Machine-learning estimates, not calculations

Calculations on Ta migration by the interstitial mechanism in CdTe in F-43m (zinc-blende, charge +1) with estimated r2SCAN meta-GGA yield a migration barrier of 0.97 eV. Calculations on Br migration by the interstitial mechanism in ZrSiO4 in I41/amd (zircon-type, charge -1) with ML-r2SCAN meta-GGA yield a migration barrier of 0.14 eV. With ML-estimated r2SCAN meta-GGA, we obtain for V$_{B}$-mediated Y$_{B}$ diffusion in AsB in F$\bar{4}$3m, #216 (zinc-blende, q = -1) a migration barrier of 3.93 eV. Calculations on V$_{Be}$-mediated La$_{Be}$ diffusion in beryllium oxide (BeO) in P6$_3$mc, #186 (wurtzite, q = -1) with ML-estimated HSE06 hybrid DFT yield a migration barrier of 2.57 eV.